Formula, Space group, Method, Result
LuBi3B8Se6O, R-3, ML-r2SCAN meta-GGA, electronic permittivity 7.7
CuAlO2, Pna21, ML-r2SCAN meta-GGA, electronic permittivity by r2SCAN 4.2
C2TeS2, I4mm, ML-r2SCAN and r2SCAN+rVV10, electronic permittivity 6.9
Ge2TeS, Pmc21, ML-r2SCAN and r2SCAN+rVV10, electronic permittivity 24
Fr2NaCoH6, P21/c, ML-r2SCAN meta-GGA, electronic permittivity by r2SCAN 3.4
TiSiSe2S2, R3m, ML-r2SCAN meta-GGA, electronic permittivity by r2SCAN 10
LiNbO3, Pnma, ML-HSE06 hybrid DFT, electronic permittivity 4.9
chalcopyrite CuAlTe2, -, ML-r2SCAN meta-GGA, electronic permittivity by r2SCAN 9